Surrogate-model predictions

Compound	Theory	Remark	Work of separation [J/m²]
Cmcm ScGe2 (010) on top of P6_3/mcm Zr5Al3C (10-10)	estimated r2SCAN+rVV10	-	3.5
I4/mmm ZrAl3 (101) on top of P-4m2 CdZnTe2 (100) [zincblende (110)]	estimated r2SCAN+rVV10	this method failed a lab check: work of separation	1.1
Pt (111) coating on TiSi (210)	estimated r2SCAN+rVV10	this method has passed no lab check, and failed one on pairs that react	4.3
Cmcm Pd3Te2 (110) on top of Pm-3m LaSn3 (100)	estimated r2SCAN+rVV10	-	1.9